Approximate values: calculated results with some random noise added.

For the Va(B)–Si(B) complex in c-BN, the binding energy (positive if they attract) (between neutral defects) at the approximate HSE level of theory is 5.56 eV.
Q: What is the approximate PBE0 binding energy (positive if they attract) (C_O(+6) + Sn_Hf(0) → C_O–Sn_Hf(+6)) for the Sn(Hf)–C(O) complex in monoclinic HfO2 (remark: the host may rearrange around C_O–Sn_Hf(+6); C_O–Sn_Hf(+6) may not be converged; the host may rearrange around C_O(+6); C_O(+6) may not be converged)? A: -0.40 eV.
Result for Cr(i) diffusion in α-quartz SiO2 (charge state +2, unpaired electrons: 4), approximate r²SCAN level, migration barrier (along [0 0 1]): 0.1 eV.
If you need the hole barrier from the first layer into the second for the InAsP (56.25% P)/InAs heterojunction, coherently strained to (001)-oriented InAs, approximate HSE06 + SOC gives about -0.18 eV.
Here the transition level above valence band (0/-1) for the N(O)–Mg(Al) complex in θ-Al2O3 is given by approximate r²SCAN as 0.82 eV.
For the work of separation for a Pm-3n Nb3Au(100)/P4/nmm WO3(001) junction (remark: this method failed a lab check: work of separation), the approximate r2SCAN+rVV10 value is 2.7 J/m².
In the case of largely disordered Ir3La on amorphous ZrO2 (remark: a learned potential made the glass), the unrelaxed work of separation from approximate r²SCAN is about 3.3 J/m².
Estimated work of separation for a P63/mmc GaS(0001)/I4/mcm CsN3(112) junction (approximate r2SCAN+rVV10): 0.78 J/m².
For the transition level above valence band (+1/-1) for the H(i)–C(O) complex in beta-Ga2O3, the approximate HSE value is 2.01 eV.
The approximate r²SCAN data give the solute-vacancy binding energy (positive if they attract) for the Sn–vacancy pair moving on the Mo sublattice in Mo as 0.65 eV.
The approximate r2SCAN+rVV10 value of the work of separation for an I41md NbP(001)/R3m InSe(0001) junction (remark: this method failed a lab check: work of separation) is 2.13 J/m².
We consider Si dissolved in Ir at 550 K, for which the approximate r²SCAN free energy of segregation to grain boundaries is -1.1 eV.
For Cl on O's site next to La on Zr's site in monoclinic ZrO2 (P21/c), we find the approximate PBE0 transition level above valence band (+4/+2) to be 0.66 eV.
Turning to Te in Rh at 700 K, the approximate r²SCAN free energy of segregation to grain boundaries amounts to -0.72 eV.
In the case of Pd2Si on CdS(10-10) (remark: this method failed a lab check: a barrier's change between two contacts on one III–V crystal; this method failed a lab check: a barrier's change between two nitrides or other such compounds on Si or Ge), the electron barrier from approximate r2SCAN with HSE06 band edges is about 0.68 eV.
